Estimates, from a fitted model

For each compound: ML-estimated phononic thermal conductivity [W/(m K)]; ML-estimated room-temperature thermal conductivity [W/(cm K)]
Ca$_{5}$Al$_{2}$Sb$_{4.2}$In$_{1.8}$ | 1.46, 0.0339
RbMgTe$_{2}$ (rubidium magnesium telluride) | 0.84, 0.0213
RuGe$_{0.36}$Sb$_{2}$Te$_{0.64}$ | 1.74, 0.0225
RuPtAs$_{6}$ (ruthenium platinum arsenide) | 6.2, 0.055
In2SiS3 | 1.05, 0.0101
SnSbTe$_{3}$ | 0.57, 0.0051
TbRuSi (terbium ruthenium silicide) | 8.2, 0.123
ZrOsIn | 5.9, 0.090
Ba$_{5}$Al$_{2}$Sb$_{6}$ (barium aluminum antimonide) | 0.79, 0.0092
P$_{2}$Te$_{3}$ (R$\bar{3}$m) | 0.88, 0.0153
BaAg2Te2 | 0.498, 0.00465
intermetallic GdTi$_{3}$Cr$_{3}$Sn$_{6}$ | 2.83, 0.0296
FeCu$_{2}$GeTe$_{4}$ | 3.45, 0.0273
La$_{0.89}$Os$_{4}$Ge$_{8.414}$Sb$_{3.606}$ | 2.42, 0.0305
InCu$_{0.04}$Te$_{2}$Ag$_{0.96}$ | 1.29, 0.0154
TaCoSi (tantalum cobalt silicide) | 19.7, 0.091